Machine-learning estimates, not calculations

CoSi2 in Fm-3m, Al migration by the vacancy mechanism, fluorite-type, on Si's site, paired with a vacancy of Si
functional: ML-estimated r²SCAN
migration barrier: 1.94 eV

3C-silicon carbide in F4̄3m, No. 216, Be–Al complex (Be_Si–Al_C)
functional: ML-estimated HSE06
remark: shallow levels aren't counted
(+3/+1) charge transition level above the VBM: 0.15 eV